Formula	Space group	Method	Electronic polarisability [Å³ per formula unit]
Pb<sub>7</sub>Br<sub>2</sub>I<sub>12</sub>	P-6	ML-HSE06	85
Zr2Ni2AlSb	I-42d	ML-HSE06	22.4
Sc<sub>2</sub>ZnO<sub>6</sub>	Pm	ML-HSE06	11.2
Si39BC39As	Cm	ML-r²SCAN	45.3
Ag<sub>4</sub>Mg<sub>2</sub>BF<sub>11</sub>	Cmcm	ML-HSE06	17.6
MgV<sub>3</sub>P<sub>4</sub>O<sub>14</sub>	P2<sub>1</sub>/c	ML-HSE06	23.6
CaSr<sub>3</sub>Cd<sub>2</sub>Se<sub>6</sub>	C2/m	ML-r2SCAN and r2SCAN+rVV10	49.3
BiCa<sub>2</sub>PO<sub>6</sub>	Cmc2<sub>1</sub>	ML-r²SCAN	14.8